Machine-learning estimates, not calculations

formula  space group  case  functional  result
bixbyite In2O3  -  Be_In-Zn_In pair  ML-HSE06  binding energy (attraction positive) for Be_In(-1) + Zn_In(-1) → Be_In–Zn_In(-2) -0.28 eV
wurtzite GaN  P63mc  F occupying one N site with Sn occupying one Ga site as its nearest neighbour  surrogate HSE06  energy lowering upon pairing, F_N(0) + Sn_Ga(+1) → F_N–Sn_Ga(+1) 1.11 eV